Po3Mn3In8 (space group C2/m, #12) | ML-r2SCAN meta-GGA | ωp 2.6 eV
CdSbO2I (space group P21/m, #11) | ML-r²SCAN, without spin-orbit coupling, averaged at 300 K, over all directions | ⟨mh*⟩ 0.9 mₑ
amorphous Sb20Se80 | ML-r²SCAN+rVV10 (remark: a learned potential made the glass) | density ρ 4.8 g/cc
Zn3Au6Cu6Pd (space group P4/mmm, #123) | ML-r2SCAN meta-GGA | modulus of rigidity 31 GPa
ordered In0.75Ga0.25N (space group I-42m, #121), (1 0 1) surface plane | ML-DFT-LDA | surface formation energy 2.0 J m-2
amorphous Fe62Si19B19 | ML-r2SCAN meta-GGA (remark: a learned potential made the glass) | formation energy -0.1 eV atom⁻¹
KTaO3/La0.5Y0.5Sc0.5Lu0.5O3 on YIn0.75Lu0.25O3(001) | an ML model of a dielectric-dependent hybrid with spin–orbit coupling (remark: this method failed a lab check) | valence band offset (KTaO3 relative to La0.5Y0.5Sc0.5Lu0.5O3) -0.2 eV
TiWN2 (space group Pnma), (101) surface | ML-r2SCAN meta-GGA | work function φ 3.4 eV